Estimates, from a fitted model

For each compound: ML-estimated hardness [HV]; ML-estimated highest phonon frequency [cm-1]; ML-estimated thermal conductivity [W/m·K]
Pt3Si5Sm2 is 772 417 10.8
AuSCl is 80 444 1.35
NiGeO3 is 945 744 9.7
Ca3I2O2 is 222 499 2.51
BeAgGdAs2 is 376 412 2.30
GdGe4V is 514 290 2.45
Cr0.31Pt5.69P is 366 330 10.9
Ga2GdB2 is 700 682 20.6
ScOs3Si0.49Be0.51 is 1362 520 12.8
TaHf2N3 is 2057 559 28.2
Ga12Cs is 337 245 20.3
C0.94Hf0.4Ta0.6 is 2157 655 37.7
AlKSi is 307 416 6.5
Zr2YbSi2 is 841 392 14.1
BaO6 is 170 1384 1.08
Pb0.96Fe0.07Nb1.93Ti0.04Ta0.01O6 is 460 909 1.54
Ti2Er2S7 [No. 227] is 363 387 0.91
BaRu2 [Fd-3m] is 330 255 8.0
VH2N is 786 1929 17.0
BaGa2SiSe6 is 426 447 0.65
CoCuNi is 192 293 111
SrFe5 is 353 296 13.3
NdP12 is 522 542 3.29
CuIn is 296 211 78